Machine-learning estimates, not calculations

formula; space group; system; theory; remark; result
wurtzite BeO; -; C_O-Cu_i pair; estimated HSE06; -; energy released by the reaction C_O(0) + Cu_i(+2) → C_O–Cu_i(+2) 1.71 eV
rutile SnO2; P42/mnm; complex of a vacant O site and one Re atom in place of a host Sn atom at nearest-neighbour separation; surrogate HSE06; shallow levels aren't counted; transition level above valence band (+2/+1) 2.39 eV
alpha-Al2O3; R-3c; C_i-H_i complex; ML-predicted HSE06; -; binding energy (positive if they attract) (C_i(-1) + H_i(+1) → C_i–H_i(0)) 2.26 eV
anatase TiO2; I41/amd; Na_Ti-Ta_Ti complex; ML-HSE06; -; energy gain upon Na_Ti(+1) + Ta_Ti(+1) → Na_Ti–Ta_Ti(+2) -0.03 eV
WSe2; P63/mmc; +2 state of Ca atom at an interstitial site, bulk 2H; estimated r2SCAN; -; kinetic barrier to long-range diffusion 1.51 eV
baddeleyite-type HfO2; -; H_i-Ni_i pair; ML-estimated HSE06; -; binding energy (positive if they attract) (between neutral defects) 1.55 eV
α-quartz SiO2; -; single F atom replacing O as a nearest neighbour of interstitial N; ML-HSE06; -; association energy for F_O(+1) + N_i(-1) → F_O–N_i(0) 3.73 eV
4H-SiC; P63mc; 1NN complex of H at an interstitial site with the Cu interstitial; surrogate HSE06; -; binding energy (positive if they attract) (Cu_i(+1) + H_i(-1) → Cu_i–H_i(0)) 1.19 eV
wurtzite ZnO; -; Hf substituting for Zn immediately neighbouring the Ge-on-Zn substitution; ML-estimated HSE06; -; binding energy (positive if they attract) (Ge_Zn(+2) + Hf_Zn(+2) → Ge_Zn–Hf_Zn(+4)) -1.64 eV
rutile GeO2; P42/mnm; F_O-Cu_i complex; estimated HSE06; -; defect-pair binding energy for F_O(+1) + Cu_i(+2) → F_O–Cu_i(+3) -0.7 eV
TiSi2; Fddd; S_Si–V_Si complex, C54; surrogate r2SCAN; -; migration barrier 0.97 eV
Hf0.5Zr0.5O2 in hafnia's polar orthorhombic form, with Hf and Zr in alternate (001) planes; -; nearest-neighbor pair of Ta in place of one Hf atom and Re substituting for Hf; surrogate HSE06; -; binding energy of the -2 complex 0.45 eV
2H-WS2; P63/mmc; Re on W's site next to a vacancy of S; ML-estimated HSE06; shallow levels aren't counted; (+1/0) level measured from the valence band maximum 0.22 eV
bixbyite In2O3; -; one N atom in place of a host O atom in the first coordination shell of substitutional S on the O site; surrogate HSE06; -; neutral complex dissociation energy 0.49 eV
SiGe; F-43m; Pd migration by the interstitial mechanism, ordered zinc-blende, charge +2; surrogate HSE06; -; migration barrier 0.63 eV
Cu2O; Pn-3m; F_O-Ti_Cu complex; ML-estimated HSE06; -; binding energy (positive if they attract) (F_O(0) + Ti_Cu(+1) → F_O–Ti_Cu(+1)) 0.15 eV
La2O3; P-3m1; Cl_i in the +1 charge state, hexagonal; ML-predicted r2SCAN; -; migration barrier 1.15 eV
GaAs; -; I atom at an interstitial site carrying total charge +1, zinc-blende; estimated HSE06; -; migration barrier 1.21 eV
orthorhombic Si2N2O; -; Cr_int in the 0 charge state; estimated r2SCAN; -; migration barrier 0.54 eV
cubic InP; F-43m; As on P's site next to interstitial Ni; ML-estimated HSE06; -; Fermi-level-dependent binding energy at mid-gap 0.13 eV
germanium; -; Hf in interstitial configuration in the +2 charge state; surrogate r2SCAN; -; activation energy for migration 1.55 eV
w-AlN; -; complex of a nitrogen vacancy and interstitial nickel; ML-predicted HSE06; -; binding energy for E_F pinned at the valence band's top -2.02 eV
monoclinic ZrO2; -; Al at a Zr site paired with In replacing a Zr atom; ML-HSE06; -; binding energy (positive if they attract) (Al_Zr(-1) + In_Zr(-1) → Al_Zr–In_Zr(-2)) 0.02 eV
zinc-blende GaP; -; Se atom occupying a P site paired with a missing P atom; ML-HSE06; -; fixed-charge binding energy (q = +2) -0.11 eV
β-Ga2O3; C2/m; complex of Mo at a Ga site and Ti replacing a Ga atom; ML-HSE06; shallow levels aren't counted; ε(+3/+2) referenced to the valence band edge 1.69 eV
zinc-blende ZnS; -; N occupying one S site in the first coordination shell of the Co_i defect; ML-estimated HSE06; shallow levels aren't counted; +1/0 level relative to the VBM 1.25 eV
zinc-blende GaSb; F-43m; Y-on-Ga substitution next to the Zr-on-Ga substitution; ML-estimated HSE06; -; binding energy of the complex formed via Y_Ga(0) + Zr_Ga(+1) → Y_Ga–Zr_Ga(+1) 0.02 eV
zircon, ZrSiO4; -; single W atom replacing Zr as a nearest neighbour of the Li_Si substitutional defect; ML-predicted HSE06; shallow levels aren't counted; +3/+2 level relative to the VBM 0.07 eV
BN; F-43m; B_N substitution next to a titanium atom occupying a boron site; surrogate HSE06; shallow levels aren't counted; location of ε(+1/0) above the valence band edge 1.63 eV
rhombohedral LaAlO3; -; Be at a site normally held by La paired with B at a site normally held by Al at nearest-neighbour distance; estimated HSE06; -; fixed-charge binding energy for B_Al(+1) + Be_La(+1) → B_Al–Be_La(+2) 0.75 eV
InGaZnO4; P2/m; 1NN complex of a single Sr atom replacing Ga with one Al atom in place of a host Ga atom, an ordered alloy; estimated HSE06; -; complex binding energy, Al_Ga(0) + Sr_Ga(+1) → Al_Ga–Sr_Ga(+1) 0.14 eV
wurtzite GaN; P63mc; single N interstitial as a nearest neighbour of interstitial Na; estimated HSE06; shallow levels aren't counted; ε(+1/0) referenced to the valence band edge 1.81 eV